Approximate values from a learned model.

Formula; Symmetry; System; Functional; Remark; Result
Zn0.125Cd0.875S0.25Se0.75/AlSb, (001) orientation, at the in-plane lattice constant of InAs0.875P0.125; -; -; ML-HSE06 with spin–orbit coupling; this method failed a lab check; conduction band offset (AlSb relative to Zn0.125Cd0.875S0.25Se0.75) 1.19 eV
TeSe2Cl2; P-1, no. 2; -; ML-HSE; -; optical permittivity ε_opt 6.41
bcc niobium; -; dilute Zn solute; ML-r²SCAN; -; ΔH_sol (elemental solute reference) -0.06 eV
hexagonal PtSb(10-10) on cubic RbCaF3(110); -; -; ML-r2SCAN+rVV10; this method failed a lab check; work per unit area to separate the interface into two free surfaces 0.36 J/m2
LaBS3O12; C2/c, no. 15; -; ML-HSE; -; predicted band gap 7.43 eV
HoLuFe2O6; P63cm, no. 185; -; ML-HSE; -; optical permittivity ε_opt 4.52
tetragonal HfO2(100) on orthorhombic Ca2SnO4(010); -; -; ML-r2SCAN+rVV10; this method failed a lab check; work per unit area to separate the interface into two free surfaces 2.27 J/m2
Co(0001)/bixbyite-type Sc2O3(110) interface; -; -; ML-r2SCAN+rVV10 with HSE06 band edges; -; ΦBn 2.24 eV